Calculated results with some random noise added

At the approximate HSE06 level, nitrogen on the oxygen site paired with substitutional titanium on the gallium sublattice in monoclinic Ga2O3 (remark: N_O–Ti_Ga(+4) may not be converged) shows an energy of the +4/+2 transition above the valence band top of 0.39 eV.
According to approximate HSE06, a nearest-neighbor pair of Zn on the Al site and a C atom occupying a N site in wurtzite AlN in P63mc (remark: C_N–Zn_Al(+3) has rearranged away from the named sites) has a +3/0 level relative to the VBM of 0.6 eV.